crystal; space group; system; functional; remark; result
Tb3Mo2Ge4; C2/m, #12; -; ML-r2SCAN; -; formation enthalpy -0.67 eV per atom
Cs2SrH6; Fm-3m, #225; (111) facet, from the bulk band edges; ML-HSE06; -; ionization potential (IP) 4.48 eV
1L WSe2/a-In0.6Hf0.4O1.7 interface; -; -; ML-r2SCAN with hybrid band edges; "a learned potential made the glass; this method failed a lab check"; conduction band offset (CBO, the insulator minus the semiconductor) -0.51 eV
ScTi3C4; Pm-3m, #221; -; ML-r2SCAN; -; bulk modulus B0 237 GPa